{"compound": "Lu3RhO6", "space_group": "Ia-3", "method": "ML-r2SCAN", "ε_s": 13}
{"compound": "rhombohedral CaIr2SnO6 (calcium iridium tin oxide)", "space_group": "R3, #146", "method": "ML-r²SCAN+U and HSE06", "ε_s": 12}
{"compound": "tetragonal Fe2Pb2OSe2F2", "space_group": "I4/mmm, #139", "method": "ML-r²SCAN and HSE06", "ε_s": 50}
{"compound": "tetragonal Mn3Al2O6 (manganese aluminum oxide)", "space_group": "I4/mmm, #139", "method": "ML-r2SCAN", "ε_s": 15}
{"compound": "rhombohedral Ho2SiI2", "space_group": "R-3m, #166", "method": "ML-r²SCAN and r²SCAN+rVV10", "ε_s": 22}
{"compound": "NaGaO2", "space_group": "R-3m", "method": "ML-r2SCAN", "ε_s": 10}
{"compound": "Ba3Ga2Ge4O14", "space_group": "P321", "method": "ML-r2SCAN", "ε_s": 10}
{"compound": "triclinic In2LiK5NHS5", "space_group": "P1, #1", "method": "ML-r²SCAN and r²SCAN+rVV10", "ε_s": 8}
{"compound": "rhombohedral barium cyanamide (BaCN2)", "space_group": "R-3m, #166", "method": "ML-r²SCANh", "ε_s": 9}
{"compound": "La2Zn3B2N6", "space_group": "P-6", "method": "ML-r²SCANh", "ε_s": 16}
{"compound": "triclinic Sc3Al2In5N10 (scandium aluminum indium nitride)", "space_group": "P-1, #2", "method": "ML-r2SCAN", "ε_s": 20}
{"compound": "monoclinic YMg3BeB27 (yttrium magnesium beryllium boride)", "space_group": "Cm, #8", "method": "ML-r2SCAN", "ε_s": 16}